Estimated by a model fitted to DFT

At the surrogate r2SCAN+rVV10 level, rhombohedral MoS2 (0001) on hexagonal GaN (0001)A shows a work of separation of 0.67 J/m². At the surrogate r2SCAN+rVV10 level, IrO2 (110) on CoSi (100) shows a work of separation of 2.85 J/m².